# Predictions of a model fitted to DFT for possibly hypothetical materials (not simulated directly)

Task: estimate the ML-r²SCAN+rVV10 result for tetragonal Mg<sub>24</sub>PN<sub>15</sub> (I-4c2).
Answer: Young's modulus E 184 GPa

Task: estimate the ML-r2SCAN result for hexagonal Hf6IrBi2 (P-62m, #189).
Answer: Young's modulus E 161 GPa

Q: What does ML-r²SCAN+rVV10 give for HgNbCo2 (P-4m2)?
A: The Young's modulus E is 154 GPa.

Q: What does ML-r2SCAN give for tetragonal O<sub>3</sub>AlN (P4/mbm)?
A: The Young's modulus E is 178 GPa.